Surrogate-model predictions

{"formula": "beta-Si3N4", "sg": "P63/m", "case": "Sc on Si's site next to Y on Si's site", "xc": "surrogate HSE06", "complex binding energy (neutral pair from neutral constituents, > 0 is attractive) [eV]": 0.49}
{"formula": "rutile tin dioxide", "case": "vacancy on the oxygen sublattice neighboring arsenic incorporated on the oxygen sublattice", "xc": "surrogate HSE06", "complex binding energy (n-type limit, E_F = E_c, > 0 is attractive) [eV]": 1.14}
{"formula": "c-silicon", "case": "sodium interstitial defect neighboring a vacancy", "xc": "surrogate HSE06", "remark": "shallow levels aren't counted", "charge-state transition level (-/2-) referenced to the VBM [eV]": 1}
{"formula": "polar orthorhombic hafnium oxide", "sg": "#29", "case": "yttrium incorporated on the hafnium sublattice neighboring manganese incorporated on the hafnium sublattice", "xc": "ML-predicted HSE06", "complex binding energy (E_F = E_v + E_g/2, > 0 is attractive) [eV]": -0.03}
{"formula": "monoclinic zirconia", "sg": "#14", "case": "sodium interstitial defect neighboring a cobalt interstitial defect", "xc": "ML-HSE06", "complex binding energy (Co_i[0] + Na_i[+] ⇌ (Co_i–Na_i)[+], > 0 is attractive) [eV]": 0.15}
{"formula": "rock-salt magnesium oxide", "sg": "#225", "case": "silver diffusing interstitially, q = +2", "xc": "ML-r²SCAN", "migration barrier [eV]": 0.93}
{"formula": "wurtzite beryllium oxide", "sg": "#186", "case": "hafnium incorporated on the beryllium sublattice neighboring hafnium incorporated on the beryllium sublattice", "xc": "ML-estimated HSE06", "remark": "shallow levels aren't counted", "charge-state transition level (-/2-) referenced to the VBM [eV]": 8.53}
{"formula": "4H-SiC", "sg": "P63mc", "case": "In on Si's site next to P on C's site", "xc": "estimated HSE06", "remark": "shallow levels aren't counted", "charge-state transition level (+/0) referenced to the VBM [eV]": 0.06}
{"formula": "cubic indium oxide", "case": "beryllium interstitial defect neighboring strontium incorporated on the indium sublattice", "xc": "surrogate HSE06", "complex binding energy (Sr_In[0] + Be_i[2+] ⇌ (Sr_In–Be_i)[2+], > 0 is attractive) [eV]": 0.54}
{"formula": "sapphire (alumina)", "case": "chlorine interstitial defect neighboring calcium incorporated on the aluminum sublattice", "xc": "ML-estimated HSE06", "remark": "shallow levels aren't counted", "charge-state transition level (+/0) referenced to the VBM [eV]": 0.96}
{"formula": "cubic BAs", "sg": "F-43m", "case": "F on As's site next to interstitial vanadium (V, which isn't a vacancy)", "xc": "ML-estimated HSE06", "remark": "shallow levels aren't counted", "charge-state transition level (0/-) under the CBM [eV]": 0.85}
{"formula": "zinc-blende GaAs", "sg": "F-43m", "case": "Ta on Ga's site next to interstitial F", "xc": "ML-HSE06", "complex binding energy (Ta_Ga[2+] + F_i[-] ⇌ (Ta_Ga–F_i)[+], > 0 is attractive) [eV]": 0.88}
{"formula": "2H-molybdenum disulfide", "case": "iron incorporated on the molybdenum sublattice neighboring carbon incorporated on the sulfur sublattice", "xc": "surrogate HSE06", "remark": "shallow levels aren't counted", "charge-state transition level (0/-) referenced to the VBM [eV]": 0.72}
{"formula": "zinc-blende ZnSe", "sg": "#216", "case": "carbon diffusing interstitially, q = -2", "xc": "estimated r²SCAN", "migration barrier [eV]": 1.12}
{"formula": "wurtzite gallium nitride", "case": "zirconium incorporated on the gallium sublattice neighboring tin incorporated on the gallium sublattice", "xc": "ML-HSE06", "remark": "shallow levels aren't counted", "charge-state transition level (2+/+) referenced to the VBM [eV]": 3.06}
{"formula": "α-quartz silica", "sg": "#154", "case": "yttrium diffusing interstitially, q = +3", "xc": "ML-estimated r²SCAN", "migration barrier [eV]": 0.58}
{"formula": "hexagonal La2O3", "sg": "P-3m1", "case": "Be on La's site next to Y on La's site", "xc": "surrogate HSE06", "complex binding energy (neutral pair from neutral constituents, > 0 is attractive) [eV]": 0.1}
{"formula": "zircon (ZrSiO4)", "case": "sodium incorporated on the silicon sublattice neighboring lithium incorporated on the silicon sublattice", "xc": "ML-HSE06", "remark": "shallow levels aren't counted", "charge-state transition level (-/2-) referenced to the VBM [eV]": 1.96}
{"formula": "zinc-blende gallium antimonide", "sg": "#216", "case": "bromine diffusing interstitially, q = +1", "xc": "estimated r²SCAN", "migration barrier [eV]": 1.09}
{"formula": "hcp titanium", "sg": "#194", "case": "diffusion of titanium-site manganese via titanium vacancies", "xc": "ML-r²SCAN", "migration barrier [eV]": 0.7}
{"formula": "CaF2", "sg": "Fm-3m", "case": "C on Ca's site next to Re on Ca's site", "xc": "surrogate HSE06", "remark": "shallow levels aren't counted", "charge-state transition level (2-/3-) referenced to the VBM [eV]": 7.82}
{"formula": "sinoite (disilicon dinitride oxide)", "case": "carbon interstitial defect neighboring tellurium incorporated on the oxygen sublattice", "xc": "ML-HSE06", "complex binding energy (Te_O[0] + C_i[-] ⇌ (Te_O–C_i)[-], > 0 is attractive) [eV]": 0.98}
{"formula": "rutile titanium dioxide", "sg": "#136", "case": "molybdenum diffusing interstitially, q = +2", "xc": "ML-predicted r²SCAN", "migration barrier [eV]": 1.65}
{"formula": "hexagonal germanium dioxide", "case": "sodium interstitial defect neighboring nitrogen incorporated on the oxygen sublattice", "xc": "surrogate HSE06", "complex binding energy (N_O[-] + Na_i[+] ⇌ (N_O–Na_i)[0], > 0 is attractive) [eV]": 1.19}